Estimated by a model fitted to DFT

At the surrogate HSE06 level, Ag on Hf's site next to Sn on Hf's site in monoclinic HfO2 in P21/c (remark: shallow levels aren't counted) shows a location of ε(-2/-3) above the valence band edge of 2.05 eV.

According to surrogate HSE06, Fe on the Al site paired with interstitial Li in α-Al2O3 (remark: shallow levels aren't counted) has a -1/-2 level, VBM-referenced of 8.04 eV.

According to ML-HSE06, Sb on Si's site next to interstitial C in 4H-SiC in P63mc (remark: shallow levels aren't counted) has an energy of the +3/+2 transition above the valence band top of 0.37 eV.

According to ML-predicted HSE06, a niobium atom occupying a zirconium site paired with niobium replacing a zirconium atom in monoclinic ZrO2 in P21/c (remark: shallow levels aren't counted) has a transition level for +2/+1 relative to the VBM of 3.6 eV.

According to ML-HSE06, the As-on-C substitution and the Na_i defect on neighbouring sites in cubic diamond (C) (remark: shallow levels aren't counted) has a thermodynamic charge transition level (+2/+1) from the valence band of 3.44 eV.